Surrogate-model predictions

Fddd RuAl$_2$(111) on C2/m ZnV$_2$O$_6$(001)
functional: ML-r²SCAN+rVV10
work of interfacial separation: 2 J/m²

Fm$\bar{3}$m Yb(110) on Fd$\bar{3}$m NdMg$_2$(110)
functional: ML-r²SCAN+rVV10
work of interfacial separation: 1.5 J/m²

Fd$\bar{3}$m NdMg$_2$(111) on C2/m MnPS$_3$(001)
functional: ML-r²SCAN+rVV10
remark: this method failed a lab check: work of separation
work of interfacial separation: 1.7 J/m²

Fm$\bar{3}$m ZrB$_{12}$(110) on R$\bar{3}$ MnTiO$_3$(10$\bar{1}$4)
functional: ML-r²SCAN+rVV10
remark: this method failed a lab check: work of separation
work of interfacial separation: 2.4 J/m²

P2$_1$3 RuSi(110) on Fd$\bar{3}$m Ag$_2$MoO$_4$(110)
functional: ML-r²SCAN+rVV10
work of interfacial separation: 2.1 J/m²

R$\bar{3}$m NaInSe$_2$(11$\bar{2}$0) on P$\bar{4}$m2 HgCdTe$_2$(100) [zincblende (110)]
functional: ML-r²SCAN+rVV10
work of interfacial separation: 0.4 J/m²

Cmcm VB(111) on Cmcm CrB(010)
functional: ML-r²SCAN+rVV10
work of interfacial separation: 5.4 J/m²

Pm$\bar{3}$m TbHg(100) on Fm$\bar{3}$m LiH(100)
functional: ML-r²SCAN+rVV10
remark: this method failed a lab check: work of separation
work of interfacial separation: 0.9 J/m²

R32 Ni3Se2(10-11) on P63/mmc Hf(10-11)
functional: ML-r²SCAN+rVV10
work of interfacial separation: 3.4 J/m²

P4/mbm Ta$_3$B$_2$(110) on P2$_1$/c LaTaO$_4$(100)
functional: ML-r²SCAN+rVV10
remark: this method failed a lab check: work of separation
work of interfacial separation: 1.8 J/m²

P6/mmm YB$_2$(10$\bar{1}$0) on P6/mmm NbAu$_2$(10$\bar{1}$1)
functional: ML-r²SCAN+rVV10
work of interfacial separation: 3.9 J/m²

R$\bar{3}$m PdCoO$_2$(01$\bar{1}$2) on F$\bar{4}$3m ZnSe(110)
functional: ML-r²SCAN+rVV10
remark: this method failed a lab check: work of separation
work of interfacial separation: 0.6 J/m²